Properties predicted by machine learning for materials that may not exist (not calculations):

- Ca$_{4}$Sn$_{9}$Te$_{13}$ (No. 87): ML-r2SCAN+rVV10 effective mass of holes 0.220 m_e
- CsKTcCl$_{6}$ (No. 65): ML-r2SCAN+rVV10 effective mass of holes 6.3 m_e
- SrLu$_{2}$F$_{8}$ (No. 12): ML-r2SCAN effective mass of holes 6.5 m_e
- In$_{4}$SeS$_{3}$ (No. 31): ML-r2SCAN+rVV10 effective mass of holes 0.92 m_e
- C8H6ClNO4 (P-1): ML-r2SCAN+rVV10, averaged at 300 K mean hole effective mass m$_{h}$* 7.3 m_e
- Bi$_{4}$PbS$_{7}$ (No. 12): ML-HSE06 effective mass of holes 0.67 m_e
- Sc$_{2}$AlMoO$_{6}$ (No. 146): ML-r2SCAN+U effective mass of holes 9.5 m_e
- Cd$_{2}$GaCr$_{3}$O$_{8}$ (No. 166): ML-r2SCAN+U effective mass of holes 6.2 m_e